Estimates, from a fitted model

The ML-estimated energy gap of Zr0.96Ga0.04S2 (P-3m1, trigonal) is 1.1 electron-volts.

The ML-estimated phonon thermal conductivity of NaLaTiSe3S is 1.35 W/(m K).

The ML-estimated highest Γ-point phonon frequency of BaGe2B2O8 is 1200 cm-1.

The ML-estimated coefficient of thermal conductivity of Si0.26Ge0.74 is 0.286 W/(cm K).

The ML-estimated energy gap of Rb2BaSe2O8 is 5.0 electron-volts.

The ML-estimated energy gap of Sr3AsScS6 is 2.0 electron-volts.

The ML-estimated enthalpy of formation of SrScSiO4F is -3.6 eV/atom.

The ML-estimated shear modulus of Co6Ge13Pr4 is 51 GPa.

The ML-estimated energy gap of Sr5Gd8Zn4S21 (I4/m, tetragonal) is 2.5 electron-volts.

The ML-estimated Debye temperature of GeWSi is 524 K.

The ML-estimated highest Γ-point phonon frequency of In3Co5O12 (Ia-3d, cubic) is 690 cm-1.

The ML-estimated energy gap of LiGe2I5 is 1.6 electron-volts.